Surrogate-model predictions

monoclinic ZrO2 [P21/c], Be on Zr's site next to interstitial Cl by ML-HSE06 => binding energy (positive if they attract) (Be_Zr(+1) + Cl_i(+1) → Be_Zr–Cl_i(+2)) 1.67 eV
alpha-Al₂O₃, pair made of a Fe-for-Al substitution and a N-for-O substitution (Fe_Al–N_O) by ML-estimated HSE06 => binding energy (positive if they attract) (Fe_Al(+1) + N_O(+2) → Fe_Al–N_O(+3)) 0.63 eV
HfO₂ [Pca2₁, No. 29], pair made of an Al-for-Hf substitution and a N interstitial (Al_Hf–Nᵢ) by estimated HSE06 => binding energy (positive if they attract) (between neutral defects) 2.56 eV
GaN, pair made of a Ca-for-Ga substitution and a Hf-for-Ga substitution (Ca_Ga–Hf_Ga) by surrogate HSE06 => binding energy (positive if they attract) (Ca_Ga(-1) + Hf_Ga(+1) → Ca_Ga–Hf_Ga(0)) 0.57 eV
diamond cubic Si [Fd-3m], interstitial Mn next to interstitial vanadium (V, which isn't a vacancy) by estimated HSE06 => binding energy (positive if they attract) (Mn_i(0) + vanadium_i(+1) → Mn_i–vanadium_i(+1)) 1.11 eV
4H-SiC [P63mc], Al on Si's site next to interstitial N by ML-predicted HSE06 => binding energy (positive if they attract) (Al_Si(-1) + N_i(0) → Al_Si–N_i(-1)) 0.29 eV
rutile (TiO₂), pair made of a Nb-for-Ti substitution and a W-for-Ti substitution (Nb_Ti–W_Ti) by ML-estimated HSE06 => binding energy (positive if they attract) (Nb_Ti(+1) + W_Ti(+2) → Nb_Ti–W_Ti(+3)) 0.02 eV
wurtzite AlN [P63mc], C on N's site next to Sn on Al's site by ML-predicted HSE06 => binding energy (positive if they attract) (between neutral defects) 4.42 eV